PmP2O6Br (P21/c); ML-r2SCAN meta-GGA (remark: 4f levels left out); estimated electronic band gap: 5.18 eV